Rough figures, taken from calculations and perturbed at random.

The approximate HSE06 binding energy Eb (neutral defects, isolated defects minus complex) for a Li_Ga-Cd_Ga pair in GaN (remark: the host may rearrange around Cd_Ga–Li_Ga(0)) is 0.75 eV.
For reference, the approximate HSE06 binding energy Eb (neutral defects, isolated defects minus complex) for Sb on Si's site next to Sb on Si's site in diamond cubic Si (Fd-3m) is -0.44 eV.
System: a F_i-F_N pair in GaN (remark: F_i can rearrange into a lower defect); functional: approximate HSE06; binding energy Eb (neutral defects, isolated defects minus complex): 3.95 eV.
Here the binding energy Eb (neutral defects, isolated defects minus complex) for a V_O-Y_Ti pair in anatase TiO2 (remark: Y_Ti–v_O(+1) is lower with its parts further apart) is given by approximate HSE06 as about 2.4 eV.
